Predictions of a model fitted to DFT for known or invented materials

With ML-r2SCAN, we obtain for Ca4ZrTi4Nb2O13 (P-4m2, #115) a predicted band gap of 0.00 eV.